| Crystal | Space group | Case | Theory | Remark | Result |
|---|---|---|---|---|---|
| SrMg$_4$O$_5$ | R$\bar{3}$m | - | ML-DFT-r2SCAN | - | bulk modulus 144 GPa |
| Al$_{0.8125}$Ga$_{0.1875}$As$_{0.5}$P$_{0.5}$/In$_{0.1875}$Al$_{0.8125}$As$_{0.5}$P$_{0.5}$ heterostructure, (110) orientation, at the in-plane lattice constant of GaAs$_{0.25}$P$_{0.75}$ | - | - | ML-HSE06 + SOC | this method failed a lab check | hole barrier from the first layer into the second -0.11 eV |
| Ba$_2$FeO$_3$Br | P4/nmm | - | ML-r²SCAN+U and HSE06 | - | electronic permittivity 4.11 |
| La2SnTe | R-3m | - | ML-DFT-HSE06 | - | estimated band gap 0.00 eV |
| NiTe$_2$ (nickel ditelluride) | Pa$\bar{3}$ | (100)-oriented surface | ML-RPBE | - | adsorption energy of OH by RPBE 0.96 eV |
| Fr$_2$BiCuCl$_6$ | Fm$\bar{3}$m | - | ML-r²SCAN+rVV10 | - | formation energy -1.59 eV/atom |
| Ru$_{16}$Ge$_7$Si$_9$ | R3 | - | ML-DFT-HSE06 | - | electronic permittivity 23.1 |
| Ca$_2$Co$_3$RhSi$_4$ | P$\bar{4}$m2 | - | ML-DFT-r2SCAN | - | plasma frequency 3.54 eV |
| ScSb$_3$Te$_6$ | P2/m | - | ML-r²SCAN+rVV10 | - | bulk modulus 29.0 GPa |
| Pb$_{0.5}$Ca$_{0.5}$HfO$_3$/SrHf$_{0.25}$Zr$_{0.75}$O$_3$ heterostructure, (001) orientation, at the in-plane lattice constant of Ca$_{0.5}$Pb$_{0.5}$Zr$_{0.5}$Sn$_{0.5}$O$_3$ | - | - | an ML model of a dielectric-dependent hybrid + SOC | this method failed a lab check | hole barrier from the first layer into the second 1.50 eV |
| Co$_2$SiP | Pnma | (101)-oriented surface | an ML model of the study of adsorption in HSE06+D4 (starting from r²SCAN+rVV10's structures) | - | adsorption energy of O by HSE06+D4 -0.21 eV |
| Ca$_3$N$_4$ | R3 | - | ML-DFT-PBEsol | - | estimated band gap 0.00 eV |
| Ca4AuZn3 | P4/mmm | (001) surface | ML-r²SCAN+rVV10 | - | work function 3.62 eV |
| tetragonal niobium oxyphosphate | - | - | ML-r²SCAN+D4 | - | bulk modulus 67 GPa |
| Er2Cu(SeO4)2(UO3)2 | P-1 | - | ML-r²SCAN and HSE06 | - | static dielectric constant 10.9 |
| cubic Be$_2$C (111) with a 4H SiC (0001)A overlayer | - | - | ML-r²SCAN+rVV10 | this method failed a lab check | work of separation 2.89 J/m² |
| PdPt$_4$Cu$_4$ | I4/mmm | - | ML-DFT-r2SCAN | - | plasma frequency 5.63 eV |
| glassy As$_{49}$Ta$_{38}$Ge$_8$P$_5$ | - | - | ML-r²SCAN+rVV10 | a learned potential made the glass | density 9.65 g/cm³ |
| Y$_2$Cu$_2$Sn | P4/mbm | - | ML-DFT-r2SCAN | - | formation energy -0.48 eV/atom |
| AlGaN$_2$ (0001) covered by ScNiGa$_2$ | - | - | ML-DFT-r2SCAN | - | interface energy 0.47 J/m² |
| MnAs$_2$N$_3$ | P$\bar{6}$m2 | - | ML-DFT-r2SCAN | - | resistivity at 300 K 36.3 μΩ cm |
| Au$_3$Si$_4$P$_4$H | R3m | - | ML-DFT-r2SCAN | - | shear modulus 32.0 GPa |
| Hf$_5$Ru$_4$Cu | P4/mmm | - | ML-DFT-r2SCAN | - | estimated band gap 0.00 eV |
| Sr$_2$Lu$_2$Al$_2$Pd$_8$Au | P4/nmm | - | ML-DFT-r2SCAN | - | shear modulus 35.2 GPa |